ML estimates for possibly hypothetical materials (not first-principles results).

amorphous K-Na-Si-Ge-O (cation ratio K:Na:Si:Ge = 33:33:25:9)
functional: ML-r2SCAN+rVV10
remark: a learned potential made the glass
Young's modulus: 38.2 GPa

amorphous Si82Sr12B6 oxynitride with 59% N
functional: ML-r2SCAN with HSE06's shift
remark: a learned potential made the glass; this method failed a lab check
predicted Tauc-plot optical bandgap: 4.85 eV

cubic Ni4Ir3Fe4Ge4 [P-43m]
functional: ML-DFT (r2SCAN)
formation enthalpy: -0.17 eV atom⁻¹

InGa7As7P [F-43m], neutral Ga vacancy, Ga-rich
functional: ML-r2SCAN+rVV10
defect formation energy: 3.72 eV